These calculated values have been blurred a little, so none is exact.

If you need the (1+/0) CTL below the CBM for hafnium-site scandium next to a missing oxygen atom in polar orthorhombic hafnium oxide (Pca2₁, orthorhombic), approximate HSE06 gives 1.87 eV.
Checked the approximate HSE06 ΔE_seg (bulk Si → interface) for tin occupying Ge or Si lattice sites at the interface of Si₀.₅Ge₀.₅ on (001)-oriented silicon (1.69×10¹⁴ atoms/cm²) (remark: the alloy is an ordered stand-in) and got -0.07 eV.
Estimated segregation energy E_seg from the bulk for S_Si at the a-Ti₀.₅₀Si₀.₅₀/Si contact (sample 11, plane 1, site 3, neighbours: 6 Ti, 2 Si) (approximate HSE06+SOC): about -2.61 eV.
Next is the P2₁/m PbTi₃O₇(101)/P6₃/m LaBr₃(101̄0) heterojunction, where approximate r²SCAN+rVV10 with HSE06 band edges puts the conduction band offset of PbTi₃O₇ with respect to LaBr₃ at about -1.91 eV.
Approximate PBE0 predicts the metastable (1-/2-) CTL above the VBM for In on Hf's site next to La on Hf's site in monoclinic HfO2 (P21/c) to be about 1.6 eV.
This section concerns Cu migration by the vacancy mechanism in Ti (P63/mmc, hcp, on Ti's site, paired with a vacancy of Ti), whose vacancy formation energy E_f in approximate r²SCAN is about 2.21 eV.
Here the (1+/1-) CTL above the VBM for oxygen-site sulfur next to hafnium-site scandium in monoclinic hafnium oxide (P2₁/c, monoclinic) (remark: a level of S_O–Sc_Hf may be missing) is given by approximate PBE0 as about 2.94 eV.
The approximate r²SCAN result for the pairing energy (P_C• + Cᵢ•• → (P_C-Cᵢ)•••, isolated defects minus complex) of P on C's site next to interstitial C in 4H-SiC (P63mc) (remark: P_C–C_i(+3) has rearranged away from the named sites) is -0.77 eV.
